| Formula | Space group | Method | Predicted band gap [eV] |
|---|---|---|---|
| PbAl₂O₃(OH) | P2₁/c | ML-r²SCAN+D4 | 3.57 |
| Y₄AgTe₁₂ | P4/mbm | ML-r²SCAN+rVV10 | 0.00 |
| BaCrSe₃ | Cmc2₁ | ML-r2SCAN | 0.00 |
| Hf3MnIr2 | P4/mmm | ML-r2SCAN | 0.00 |